Machine-learning estimates, not calculations

| formula | method | remark | interfacial work of separation [J/m^2] |
|---|---|---|---|
| Fm-3m Ag(100) on C2/m Gd3BiO3(100) | ML-estimated r2SCAN+rVV10 | this method failed a lab check: work of separation | 1.2 |
| monoclinic Li3TaO4 (001) covered by zinc-blende ZnTe (100) | ML-estimated r2SCAN+rVV10 | - | 0.8 |
| tetragonal SrO2 (001) covered by AlB2-type YbSi2 (11-21) | ML-estimated r2SCAN+rVV10 | this method failed a lab check: work of separation | 2.2 |
| NaCl-type ThSe (100) covered by cubic Cu3Au (100) | ML-estimated r2SCAN+rVV10 | - | 1.9 |
| Pmmn Cu3Al(021) on Im-3m Cr(110) | ML-estimated r2SCAN+rVV10 | - | 3.5 |
| Fm-3m AgBr(100) on Im-3 IrP3(100) | ML-estimated r2SCAN+rVV10 | - | 0.8 |
| hexagonal MoN (10-10) covered by L12 CuAu3 (110) | ML-estimated r2SCAN+rVV10 | - | 2.9 |
| orthorhombic CoB (001) covered by orthorhombic Ag3Sn (100) | ML-estimated r2SCAN+rVV10 | - | 2.7 |
| cubic SrCl2 (111) covered by orthorhombic PdF4 (100) | ML-estimated r2SCAN+rVV10 | - | 1 |
| hexagonal CdS (11-20) covered by cubic MgAg (100) | ML-estimated r2SCAN+rVV10 | this method failed a lab check: work of separation | 1.1 |
| I4/mmm In(110) on P4/mbm Nb3Si2(110) | ML-estimated r2SCAN+rVV10 | - | 2.6 |
| monoclinic InNbO4 (010) covered by orthorhombic TcP3 (100) | ML-estimated r2SCAN+rVV10 | - | 1.2 |